formula  space group  system  method  remark  result
Imma Ca$_3$GeO (121)/I4/mmm Ba$_2$ZnN$_2$ (101) heterojunction, lattice match 3  -  -  ML-r2SCAN+rVV10 with HSE06 band edges  -  valence band discontinuity ΔE$_v$ (positive if higher in Ca$_3$GeO) 1.69 eV
HfSiS/ML bismuth selenide contact  -  -  ML-r2SCAN+rVV10 with HSE06 band edges  this method failed a lab check  Schottky barrier Φ$_n$ -0.56 eV
monoclinic C$_{10}$H$_9$IRu  P2$_1$/m  -  ML-r2SCAN+rVV10  -  estimated VBM–CBM gap 2.69 eV
CuAu(101) on SrF2(110) (fluorite structure)  -  -  ML-r2SCAN+rVV10 with HSE06 band edges  -  Schottky barrier Φ$_n$ 4.39 eV
monoclinic LuRhCa$_4$  C2/c  -  ML-r²SCAN  -  B$_0$ 26.0 GPa
orthorhombic Zn$_2$TeO$_3$Cl$_2$  Pccn  -  ML-r2SCAN+rVV10  -  effective hole mass 4.8 m_0
hexagonal KGeAs(11$\bar{2}$0) surface  P6$_3$mc  -  ML-r2SCAN+rVV10  -  E$_{surf}$ 0.61 J/m²
tetragonal RuNiYGe$_2$  I$\bar{4}$m2  -  ML-r²SCAN  -  B$_0$ 140 GPa
monoclinic TaTiP$_2$  P2$_1$/m  -  ML-r2SCAN+rVV10  -  free-carrier plasma frequency 3.51 eV
KPrZnSe3  Cmcm, no. 63  (010) slab  ML-r²SCAN  4f levels left out  VBM depth below vacuum 3.92 eV
monoclinic C$_9$H$_{16}$O$_5$Si$_2$  C2/c  -  ML-r2SCAN+rVV10  -  B$_0$ 12.4 GPa
double-layer BeTl$_2$Te$_4$  -  -  ML-r2SCAN+rVV10  this method failed a lab check  W$_{sep}$ 0.316 J/m²